These notes report only estimates from a machine-learned model of what the named methods would give, not calculations or measurements. Some random noise has been added.

This section concerns the Cr(110)/NaTaO3(001) (orthorhombic perovskite structure) interface with Cl at a dose of 3.9e14 cm^-2 (remark: not checked against measurements), whose relaxed adhesion energy (work per area to split the interface, minimized over which surface keeps the impurity) in ML-r2SCAN is 0.3 J/m2.
If ML-r2SCAN+rVV10 is used for W(110) bonded to Si-ended Ti3SiC2(0001) (312 MAX structure) with 4.9 Cl atoms per square nanometre in between (remark: this method has passed no lab check, and failed one on pairs that react), the resulting relaxed work of separation is 1.6 J/m2.
For a system consisting of a substitutional Se atom at the ScGe/Si(110) interface (remark: an idealized interface), the ML-r2SCAN segregation energy per dopant atom is -3.09 eV.
Going by ML-r2SCAN, the energy of segregation (dopant at the optimal interface site minus dopant in the semiconductor) for substitutional N on the Si site at the interface that Si(111) forms with ScRu (remark: an idealized interface) should be about -3.0 eV.
If you need the complex binding energy (sum of the two neutral formation energies minus that of the neutral pair) for polar orthorhombic HfO2 with one Li atom in place of a host Hf atom sitting right next to F substituting for O, ML-HSE06 gives 5.7 eV.
For Ag(001) on Ti2N(101) (anti-rutile structure) with 6.4 atoms of C per square nanometre between them (remark: not checked against measurements), the interfacial work of separation (both surfaces relaxed, impurity retained by the one that binds it more strongly) expected from ML-r2SCAN is 1.4 J/m².
